melt-quenched amorphous niobium silicon oxide (Nb₀.₈₅Si₀.₁₅O₂.₄₂₅) by ML-DFT (r2SCAN) (remark: a learned potential made the glass) => static dielectric constant 18.9
melt-quenched amorphous calcium lutetium oxide (Ca₀.₈₉Lu₀.₁₁O₁.₀₅₅) by ML-DFT (r2SCAN) (remark: a learned potential made the glass) => static dielectric constant 13.9
melt-quenched amorphous magnesium silicon oxide (Mg₀.₅₇Si₀.₄₃O₁.₄₃) by ML-DFT (r2SCAN) (remark: a learned potential made the glass) => static dielectric constant 7.5
melt-quenched amorphous Sb-Te-In (32 at.% Te and 16 at.% In, balance Sb) by ML-DFT (r2SCAN) (remark: a learned potential made the glass) => static dielectric constant 41.8
melt-quenched amorphous Zn-H (49 at.% H, balance Zn, 1.927 g/cm3) by ML-DFT (r2SCAN) (remark: a learned potential made the glass) => static dielectric constant 13.8
melt-quenched amorphous SiAlON (32.6 at.% Si, 6.7 at.% Al, 31.6 at.% O and 29.1 at.% N) by ML-DFT (r2SCAN) (remark: a learned potential made the glass) => static dielectric constant 6.78
amorphous Si43Zn27Zr15B15 oxide by ML-DFT (r2SCAN) (remark: a learned potential made the glass) => static dielectric constant 7.8
melt-quenched amorphous HfScON (27.2 at.% Hf, 11.1 at.% Sc, 43.2 at.% O and 18.5 at.% N) by ML-DFT (r2SCAN) (remark: a learned potential made the glass) => static dielectric constant 23.0
amorphous Y42Al32Si26 oxynitride with 15% N by ML-DFT (r2SCAN) (remark: a learned potential made the glass) => static dielectric constant 12.2
melt-quenched amorphous S-Se-As-Ge (35 at.% Se, 16 at.% As and 12 at.% Ge, balance S) by ML-DFT (r2SCAN) (remark: a learned potential made the glass) => static dielectric constant 7.48
melt-quenched amorphous B-P-N-O (35 at.% P, 13 at.% N and 7 at.% O, balance B, 2.179 g/cm3) by ML-DFT (r2SCAN) (remark: a learned potential made the glass) => static dielectric constant 12.6
melt-quenched amorphous Si₀.₅₁₂C₀.₄₈₈:H (18 at.% H, 2.124 g/cm3) by ML-DFT (r2SCAN) (remark: a learned potential made the glass) => static dielectric constant 8.5
melt-quenched amorphous aluminum lead oxide (Al₀.₉₃Pb₀.₀₇O₁.₄₆₅) by ML-DFT (r2SCAN) (remark: a learned potential made the glass) => static dielectric constant 9.3
melt-quenched amorphous S-Sb-Ga (30 at.% Sb and 21 at.% Ga, balance S) by ML-DFT (r2SCAN) (remark: a learned potential made the glass) => static dielectric constant 19.9
amorphous La56Y44 oxide by ML-DFT (r2SCAN) (remark: a learned potential made the glass) => static dielectric constant 22.7
melt-quenched amorphous Se-Zn (12 at.% Zn, balance Se) by ML-DFT (r2SCAN) (remark: a learned potential made the glass) => static dielectric constant 9.8
amorphous In53Si35Hf6Sn6 oxide by ML-DFT (r2SCAN) (remark: a learned potential made the glass) => static dielectric constant 11.4
amorphous In51Mg25W12Zn12 oxide by ML-DFT (r2SCAN) (remark: a learned potential made the glass) => static dielectric constant 15.7
melt-quenched amorphous Zr-Cu-H-N (26 at.% Cu, 23 at.% H and 21 at.% N, balance Zr, 1.949 g/cm3) by ML-DFT (r2SCAN) (remark: a learned potential made the glass) => static dielectric constant 17.3
amorphous B68Mo20Ca12 oxide by ML-DFT (r2SCAN) (remark: a learned potential made the glass) => static dielectric constant 6.65
melt-quenched amorphous S-Sb-Te-P (24 at.% Sb, 23 at.% Te and 19 at.% P, balance S) by ML-DFT (r2SCAN) (remark: a learned potential made the glass) => static dielectric constant 24.1
amorphous Si53Bi34Ga13 oxide by ML-DFT (r2SCAN) (remark: a learned potential made the glass) => static dielectric constant 10.2
melt-quenched amorphous WMgON (28.8 at.% W, 5.1 at.% Mg, 15.2 at.% O and 50.9 at.% N) by ML-DFT (r2SCAN) (remark: a learned potential made the glass) => static dielectric constant 18.8
melt-quenched amorphous indium niobium aluminum gallium oxide (In₀.₃₈Nb₀.₃₅Al₀.₁₅Ga₀.₁₂O₁.₈₅) by ML-DFT (r2SCAN) (remark: a learned potential made the glass) => static dielectric constant 16.5
amorphous Ge72Ga24Al4 oxide by ML-DFT (r2SCAN) (remark: a learned potential made the glass) => static dielectric constant 7.17
amorphous Nb75Si14Ca11 oxide by ML-DFT (r2SCAN) (remark: a learned potential made the glass) => static dielectric constant 18.2
melt-quenched amorphous zirconium hafnium niobium oxide (Zr₀.₆₈Hf₀.₂₄Nb₀.₀₈O₂.₀₄) by ML-DFT (r2SCAN) (remark: a learned potential made the glass) => static dielectric constant 23.0
amorphous Si75Al15P10 oxide by ML-DFT (r2SCAN) (remark: a learned potential made the glass) => static dielectric constant 4.09
melt-quenched amorphous Se-Zn-Sb (32 at.% Zn and 13 at.% Sb, balance Se) by ML-DFT (r2SCAN) (remark: a learned potential made the glass) => static dielectric constant 16.2
amorphous Zr79Sr21 oxide by ML-DFT (r2SCAN) (remark: a learned potential made the glass) => static dielectric constant 20.7
melt-quenched amorphous Si₀.₄₁₉C₀.₃₇₈N₀.₂₀₃:H (26 at.% H, 2.406 g/cm3) by ML-DFT (r2SCAN) (remark: a learned potential made the glass) => static dielectric constant 7.6
melt-quenched amorphous silicon germanium magnesium oxide (Si₀.₅₁Ge₀.₃₃Mg₀.₁₆O₁.₈₄) by ML-DFT (r2SCAN) (remark: a learned potential made the glass) => static dielectric constant 5.52